ML estimates for real and hypothetical materials

ML-HSE06 run on Ba2Sb2O7 (Imma, #74) finished: electronic part of the polarisability (α_el) = 18.2 Å³ per formula unit
ML-r2SCAN run on Y12Te6H4Se3N12 (C2/m) finished: electronic part of the polarisability (α_el) = 82 Å³ per formula unit
ML-HSE06 run on BiYBa3O6 (R-3c, #167) finished: electronic part of the polarisability (α_el) = 24.4 Å³ per formula unit
ML-r2SCAN run on RhAlLa2O6 (P1, #1) finished: electronic part of the polarisability (α_el) = 16.8 Å³ per formula unit
ML-r2SCAN run on Ag2PbO2 (C2/c) finished: electronic part of the polarisability (α_el) = 14.2 Å³ per formula unit
ML-r2SCAN run on Ag3PS3 (R3c, #161) finished: electronic part of the polarisability (α_el) = 23.9 Å³ per formula unit
ML-r²SCAN and r²SCAN+rVV10 run on B2TeAs4 (I4/m) finished: electronic part of the polarisability (α_el) = 25.3 Å³ per formula unit
ML-HSE06 run on Ba3P3N7 (P2/c) finished: electronic part of the polarisability (α_el) = 24.6 Å³ per formula unit
ML-r²SCAN and HSE06 run on Sc6TeO12 (R-3) finished: electronic part of the polarisability (α_el) = 25.6 Å³ per formula unit
ML-HSE06 run on Bi2AcLi8O8 (C2, #5) finished: electronic part of the polarisability (α_el) = 30.0 Å³ per formula unit
ML-r²SCAN and r²SCAN+rVV10 run on Bi2Ag5Y3O10 (P212121, #19) finished: electronic part of the polarisability (α_el) = 44.5 Å³ per formula unit
ML-r²SCAN and r²SCAN+rVV10 run on CdLiCsTe2 (I-4m2, #119) finished: electronic part of the polarisability (α_el) = 24.6 Å³ per formula unit